Machine-learning estimates, not calculations

## cubic ScS(100)/cubic FeRh(111) junction
surrogate r2SCAN+rVV10 results
interface separation energy: 2.06 J/m²

## face-centered cubic Rh(110)/cubic LaMg₂(110) junction
surrogate r2SCAN+rVV10 results
interface separation energy: 4.2 J/m²

## orthorhombic Nb₂C(100)/orthorhombic CsCuO(010) junction
surrogate r2SCAN+rVV10 results
remark: this method failed a lab check: work of separation
interface separation energy: 1.48 J/m²

## P-6m2 NbN(10-12) on Pnma PdGe(011)
surrogate r2SCAN+rVV10 results
interface separation energy: 3.46 J/m²

## cubic CoSi₂(111)/CrSi2-type NbGe₂(0001) junction
surrogate r2SCAN+rVV10 results
interface separation energy: 2.78 J/m²

## Be(0001)/NbSi₂(112̄1) (C40 type) stack
surrogate r2SCAN+rVV10 results
remark: this method has passed no lab check, and failed one on pairs that react
work of interfacial separation per unit area: 2.91 J/m²

## hexagonal Pt₂Si₃(0001)/orthorhombic Cr₃C₂(001) junction
surrogate r2SCAN+rVV10 results
interface separation energy: 3.79 J/m²

## Fd-3m ZrMo2(100) on Pm-3m NdZn(100)
surrogate r2SCAN+rVV10 results
interface separation energy: 3.76 J/m²

## trigonal TiSe₂(0001)/hexagonal YCu₅(0001) junction
surrogate r2SCAN+rVV10 results
interface separation energy: 1.71 J/m²

## P63/mmc Sr(10-10) on P63/mmc Tm(0001)
surrogate r2SCAN+rVV10 results
interface separation energy: 1.44 J/m²

## Pna21 ZnGeN2(100) on P-3m1 SnSe2(0001)
surrogate r2SCAN+rVV10 results
interface separation energy: 0.57 J/m²

## CsCl-type TbMg(100)/cubic TbHg(111) junction
surrogate r2SCAN+rVV10 results
interface separation energy: 2.22 J/m²

## Fm-3m YSe(100) on Fm-3m NdTe(100)
surrogate r2SCAN+rVV10 results
interface separation energy: 0.6 J/m²

## orthorhombic LaRh(001)/rhombohedral Sr₂NBr(0001) junction
surrogate r2SCAN+rVV10 results
remark: this method failed a lab check: work of separation
interface separation energy: 0.6 J/m²

## Pm-3m ThRh3(100) on P63/mmc Co(10-10)
surrogate r2SCAN+rVV10 results
interface separation energy: 4.04 J/m²

## orthorhombic Ba₃P₄(110)/cubic GaP(100) junction
surrogate r2SCAN+rVV10 results
interface separation energy: 0.83 J/m²

## tetragonal Co₂B(110)/rhombohedral SbI₃(011̄2) junction
surrogate r2SCAN+rVV10 results
remark: this method failed a lab check: work of separation
interface separation energy: 2.12 J/m²

## tetragonal CoSn₂(110)/tetragonal Sr₂TiO₄(001) junction
surrogate r2SCAN+rVV10 results
remark: this method failed a lab check: work of separation
interface separation energy: 0.81 J/m²

## hexagonal NbN(101̄0)/cubic AlAs(110) junction
surrogate r2SCAN+rVV10 results
remark: this method failed a lab check: work of separation
interface separation energy: 1.06 J/m²

## cubic Nb₃Al₂C(100)/cubic HfC(100) junction
surrogate r2SCAN+rVV10 results
interface separation energy: 3.31 J/m²

## V(110)/In₂O₃(110) (bixbyite structure) stack
surrogate r2SCAN+rVV10 results
remark: this method failed a lab check: a work of adhesion's change between two substrates
work of interfacial separation per unit area: 4.13 J/m²

## P4/mbm YB4(100) on F-43m InP(111)A
surrogate r2SCAN+rVV10 results
remark: this method failed a lab check: work of separation
interface separation energy: 2.23 J/m²

## P63mc MoN(11-20) on P21/m ZrS3(001)
surrogate r2SCAN+rVV10 results
remark: this method failed a lab check: work of separation
interface separation energy: 1.21 J/m²

## tetragonal CoGa₃(001)/hexagonal C(0001) junction
surrogate r2SCAN+rVV10 results
interface separation energy: 0.35 J/m²

## L12 ScRh₃(100)/CsCl-type ErMg(111) junction
surrogate r2SCAN+rVV10 results
interface separation energy: 4.07 J/m²

## cubic InP(110)/orthorhombic inverse perovskite Sr₃SiO(001) junction
surrogate r2SCAN+rVV10 results
interface separation energy: 1.43 J/m²

## Pnma P2O5(100) on P-4m2 InGaP2(100) [zincblende (110)]
surrogate r2SCAN+rVV10 results
interface separation energy: 0.26 J/m²

## P-6m2 TaN(10-10) on P42/mnm IrO2(110)
surrogate r2SCAN+rVV10 results
interface separation energy: 1.79 J/m²

## Im-3m Li(100) on Fd-3m ScNi2(111)
surrogate r2SCAN+rVV10 results
interface separation energy: 2.27 J/m²

## oP₁₀-CrB₄(001)/rhombohedral SrSn₂As₂(0001) junction
surrogate r2SCAN+rVV10 results
interface separation energy: 1.21 J/m²

## Ca(111)/Li₂O(110) (antifluorite type) stack
surrogate r2SCAN+rVV10 results
remark: this method failed a lab check: a work of adhesion's change between two substrates
work of interfacial separation per unit area: 0.88 J/m²

## β-DyH₂(111)/cubic ZrN(100) junction
surrogate r2SCAN+rVV10 results
interface separation energy: 1.66 J/m²